Q: What does ML-r2SCAN+rVV10 give for NdGaO$_3$(001)/Ba$_3$P$_{14}$(010) (remark: this method failed a lab check)?
A: The work of separation is 0.8 J/m².

Task: estimate the ML-r²SCAN result for crystalline ZrAlN$_2$ on an amorphous ZrO$_2$ substrate, with 7 interfacial O atoms per nm² (remark: a learned potential made the glass).
Answer: unrelaxed interfacial separation energy per unit area 5.2 J/m²

Q: What does ML-DD-RSH-CAM give for Co$_{V}$ in bismuth vanadium oxide (Bi$_4$V$_2$O$_{11}$) [P-1] (remark: further charges may be stable)?
A: The (0/1+) level relative to the valence band maximum is 0.3 eV.

Task: estimate the ML-r²SCAN result for Fe4RuIr5 [P4/mmm].
Answer: plasma energy ħω_p 4.0 eV

Q: What does ML-HSE give for RhAlTe3 [R-3]?
A: The estimated band-gap energy is 0.8 eV.

Task: estimate the ML-r²SCAN result for orthorhombic copper tetraborate (CuB4O7) [Pmn2_1].
Answer: static dielectric constant 8

Task: estimate the ML-r2SCAN+rVV10 result for the (11-1) surface plane of LiTa$_2$In$_2$Co$_2$Cu [P1].
Answer: ionisation energy 4.1 eV

Q: What does ML-r²SCAN give for melt-quenched amorphous Ga–Se–S (37 at.% Ga, 31 at.% Se and 32 at.% S) (remark: a learned potential made the glass)?
A: The ε$_s$ is 10.